Formula	Space group	System	Theory	Valence band maximum below the vacuum level [eV]
Ge2S2Te	P21/c	(100) facet	ML-DFT-r2SCAN	5.7